The numbers that follow are not calculations or measurements: all are machine-learned estimates of what the specified method would give. Some random noise has been added.

In surrogate r2SCAN, the segregation energy (best interface site versus semiconductor bulk, negative values favour pile-up) associated with an extra lithium atom between lattice sites at the interface of PtGe2 on Ge(001) (remark: an idealized interface) is about -0.87 eV.
Surrogate r2SCAN puts the segregation energy per atom (most stable interface position minus a position inside the semiconductor) for interstitial cobalt in the interfacial region of C49-TiSi2/Ge(110) (remark: an idealized interface) at -2.4 eV.
If you need the segregation energy (final minus initial energy as the dopant leaves the semiconductor interior for the best interface site) for one zinc atom in an interstitial position where LaSi (FeB type) meets SiGe(001) (remark: an idealized interface), surrogate r2SCAN gives -1.5 eV.
Within the surrogate r2SCAN approximation, the dopant segregation energy (best interface site relative to the semiconductor interior, negative if the interface is preferred) for gallium at a site normally held by Ge located at the Ge(110)/Nb2AlC boundary (remark: an idealized interface) takes the value -0.6 eV.
We consider a substitutional germanium atom at the buried interface of Pt2Ge-covered Si(001) (remark: an idealized interface), for which the surrogate r2SCAN interfacial segregation energy (energy at the preferred interface site, taking the semiconductor interior as zero) is 0.1 eV.
Going by surrogate r2SCAN, the interfacial segregation energy (energy at the preferred interface site, taking the semiconductor interior as zero) for the Er/Si(001) heterointerface hosting a single gold interstitial (remark: an idealized interface) should be -4.5 eV.
For a single tellurium atom replacing Si at the Si(001) face beneath a layer of Zr3Ga2 (remark: an idealized interface), we find the surrogate r2SCAN interface segregation energy to be -2.07 eV.
Method: surrogate r2SCAN; property: segregation energy (dopant energy at the best interface site minus that inside the semiconductor); structure: the PdGa5/Si(001) heterointerface hosting the sulfur-on-Si substitution (remark: an idealized interface); value: about -2.27 eV.
We report the surrogate r2SCAN segregation energy (negative when the best interface site is more stable than a site inside the semiconductor) for one platinum atom in an interstitial position at the plane of contact between a-SiO2 and SiGe3(001) (remark: an idealized interface; a learned potential made the glass) as about -0.92 eV.
Surrogate r2SCAN segregation energy (energy change on moving the dopant from inside the semiconductor to its most stable interface site) for interstitial titanium at the plane of contact between La5Si3 and Si(001) (remark: an idealized interface): about -1.0 eV.
[surrogate r2SCAN] The best-site segregation energy (interface minus semiconductor interior) for the Fe_i defect sitting between the a-Hf0.6Mg0.4O1.6 film and the Si(001) surface (remark: an idealized interface; a learned potential made the glass) is -0.10 eV.
Within the surrogate r2SCAN approximation, the energy of segregation (dopant at the optimal interface site minus dopant in the semiconductor) for the Pt2Si/Si(111) interface with the Cr_i defect (remark: an idealized interface) takes the value -1.3 eV.
When the copper interstitial at the interface of Ge(111) with an overlayer of Mo3Ge (A15) (remark: an idealized interface) is treated with surrogate r2SCAN, the minimum segregation energy (interface minus semiconductor interior, at the most favourable site) is -1.6 eV.
Question: For one germanium atom in place of a host Si atom at the interface of Er2Pt (relaxed from COD 1524412) on Si(001) (remark: an idealized interface), what is the segregation energy in surrogate r2SCAN? Answer: -0.18 eV.
With exchange and correlation described by surrogate r2SCAN, the dopant segregation energy (positive if the dopant prefers the semiconductor interior to every interface site) for an interstitial nitrogen atom in the interfacial region of K/Si(001) (remark: an idealized interface) is about -2.0 eV.
For reference, the surrogate r2SCAN segregation energy per atom (most stable interface position minus a position inside the semiconductor) for the manganese interstitial at the junction of Zr5Ge3 and Si(111) (remark: an idealized interface) is -2.04 eV.
